Please note that all values here are machine-learned estimates of the indicated method's results, not actual calculations or measurements. Some random noise has been added.

For B-ended TiB2(0001) (aluminium diboride type) covered first with a sheet density of 9.0e14 P atoms per cm² and then with Pt(111) (remark: this method has passed no lab check, and failed one on pairs that react), the relaxed interfacial work of separation expected from ML-predicted r²SCAN+rVV10 is 2.4 J m-2.
For the Fe-Ru pair (Fe_i–Ru_i) in zinc-blende ZnSe (#216), the binding energy for neutral defects (isolated defects minus complex) at the ML-predicted HSE06 level of theory is 1.4 eV.
ML-predicted r2SCAN puts the segregation energy (minimum dopant energy over interface sites minus its energy within the semiconductor) for an interstitial Fe atom in the interfacial region of ZrSi2/Si(110) (remark: an idealized interface) at -2.0 eV.
What does ML-predicted r2SCAN give for the interfacial dopant segregation energy of the Be_Si substitutional defect at the interface between amorphous HfO2 and Si(100) (remark: an idealized interface; a learned potential made the glass)? about -0.5 eV.
The ML-predicted r2SCAN functional places the interface segregation energy for an interstitial Al atom at the amorphous Al2Mg2O5/Si(100) interface (remark: an idealized interface; a learned potential made the glass) at about -2.6 eV.
Within the ML-predicted r2SCAN approximation, the segregation energy (dopant energy at the best interface site minus that inside the semiconductor) for Ni at an interstitial site at the interface of Au on Si(110) (remark: an idealized interface) takes the value -1.0 eV.
This section concerns a monovacancy with two Mg substituted in its first shell in silicon with the Cr_i defect attached, whose neutral-interstitial binding energy in ML-predicted HSE06 is 2.2 eV.
Density functional theory with ML-predicted r2SCAN puts the segregation energy (negative when the best interface site is more stable than a site inside the semiconductor) for one Ni atom in an interstitial position at the interface between Ru2Si (Co2Si type) and Ge(110) (remark: an idealized interface) at -2.6 eV.
The film-substrate work of separation (including relaxation, with the impurity remaining on the surface where it is more stable) for the Au(001)/TiN(001) (rock salt type) boundary decorated with 3.7e14 F atoms per square centimetre (remark: this method has passed no lab check, and failed one on pairs that react), according to ML-predicted r²SCAN+rVV10, is about 0.58 J m-2.
The value we adopt for the ML-predicted HSE06 binding energy of the complex (neutral defects, energy released on pairing) of a vacancy of Ge next to F on Ge's site in zinc-blende SiGe (F-43m, an ordered alloy) is 2.1 eV.
In ML-predicted HSE06, the association energy (neutral defects, isolated defects minus complex) associated with Cd_Ge–P_Si in zinc blende Si0.5Ge0.5 (an ordered alloy) is 2.08 eV.
In the ML-predicted r2SCAN description of the Ni(111)/AlN(10-10) (wurtzite type) interface after the addition of Al at a coverage of 0.38 ML (remark: not checked against measurements), the interfacial work of separation is 2.2 J m-2.
ML-predicted HSE06 pair binding energy for neutral pair from neutral constituents (positive = bound) for the (N<sub>i</sub>–Pt<sub>i</sub>) defect complex in 4H-silicon carbide: 3.70 eV.
The ML-predicted r²SCAN+rVV10 value of the film-substrate work of separation (including relaxation, with the impurity remaining on the surface where it is more stable) for MgF2(110) (rutile type) coated with Cu(001), with 5.1e14 H atoms per square centimetre at the boundary (remark: this method failed a lab check: a work of adhesion's change between two substrates) is 0.6 J m-2.
